Estimates from a network trained on simulations (not calculations).

When hexagonal BaRu₃Au₂ (P6/mmm) is calculated with ML-r2SCAN, the λ × ρ0 is 14.6 ×10⁻¹⁶ Ω m².
When orthorhombic Sr₂ZnTe (Pmmm) is calculated with ML-r²SCAN+rVV10, the λ × ρ0 is 32.9 ×10⁻¹⁶ Ω m².
When monoclinic PrY₆CoSi₈ (C2/m) is calculated with ML-r2SCAN, the λ × ρ0 is 38.8 ×10⁻¹⁶ Ω m².
We ran ML-r2SCAN on monoclinic Ba₂CuMn₂ (C2/m) and found that its λ × ρ0 is 43.3 ×10⁻¹⁶ Ω m².
When tetragonal SrYAs (I4/mmm) is calculated with ML-r²SCAN+rVV10, the λ × ρ0 is 29.7 ×10⁻¹⁶ Ω m².
We ran ML-r2SCAN on TaFe (P4/mmm) and found that its λ × ρ0 is 8.7 ×10⁻¹⁶ Ω m².
When hexagonal TbIr₂In (P6₃/mmc) is calculated with ML-r2SCAN, the λ × ρ0 is 18.0 ×10⁻¹⁶ Ω m².
We ran ML-r2SCAN on Ca3Pd9AsSi2 (P-3m1) and found that its λ × ρ0 is 24.6 ×10⁻¹⁶ Ω m².
We ran ML-r2SCAN on cubic YScAgRhAu (I4̄3m) and found that its λ × ρ0 is 11.6 ×10⁻¹⁶ Ω m².
When tetragonal SrMg₂AuGa (I4mm) is calculated with ML-r2SCAN, the λ × ρ0 is 12.0 ×10⁻¹⁶ Ω m².
When cubic VFe₂Pd (F4̄3m) is calculated with ML-r2SCAN, the λ × ρ0 is 11.3 ×10⁻¹⁶ Ω m².
When orthorhombic ErNi₄Sn₂RhAu₂ (Pmmm) is calculated with ML-r2SCAN, the λ × ρ0 is 16.3 ×10⁻¹⁶ Ω m².
When trigonal YNiAl₂ (P3̄) is calculated with ML-r2SCAN, the λ × ρ0 is 19.7 ×10⁻¹⁶ Ω m².
When Pd3CrTe4 (I-42m) is calculated with ML-r2SCAN, the λ × ρ0 is 20.8 ×10⁻¹⁶ Ω m².
We ran ML-r²SCAN+rVV10 on monoclinic HfCrCo₂Te₈ (P2₁/m) and found that its λ × ρ0 is 40.5 ×10⁻¹⁶ Ω m².
We ran ML-r²SCAN+rVV10 on cubic ErAs (Pm3̄m) and found that its λ × ρ0 is 20.4 ×10⁻¹⁶ Ω m².
When orthorhombic Ti₅Ca₂Pd (Fmm2) is calculated with ML-r2SCAN, the λ × ρ0 is 28.7 ×10⁻¹⁶ Ω m².
We ran ML-r2SCAN on orthorhombic InGeSi (Fmmm) and found that its λ × ρ0 is 19.1 ×10⁻¹⁶ Ω m².
We ran ML-r2SCAN on Rh3Au2Sn4 (C2/m) and found that its λ × ρ0 is 17.1 ×10⁻¹⁶ Ω m².
We ran ML-r2SCAN on rhombohedral AgFe₂Al₂ (R3̄m) and found that its λ × ρ0 is 17.0 ×10⁻¹⁶ Ω m².
When Y3Fe13Ge6C6Se3 (Pmm2) is calculated with ML-r2SCAN, the λ × ρ0 is 57.3 ×10⁻¹⁶ Ω m².
When tetragonal LuRh₂ (P4₂/mmc) is calculated with ML-r2SCAN, the λ × ρ0 is 14.3 ×10⁻¹⁶ Ω m².
We ran ML-r2SCAN on orthorhombic Ir₄ZnFe₃ (Pmmm) and found that its λ × ρ0 is 18.1 ×10⁻¹⁶ Ω m².
We ran ML-r2SCAN on orthorhombic Sn₁₀Fe₃Te₃ (Cmc2₁) and found that its λ × ρ0 is 65 ×10⁻¹⁶ Ω m².